# Surrogate-model predictions for possibly hypothetical materials (not calculations)

Task: estimate the ML-r²SCAN+U shifted to the HSE06 gap result for Mn2 O12 Sn4 Zr1 (space group P4/nbm).
Answer: nc(589 nm) 2.04

Q: What does ML-r²SCAN+rVV10 shifted to the HSE06 gap give for Ca8 H1 N5 (space group I-4)?
A: The nc(589 nm) is 2.58.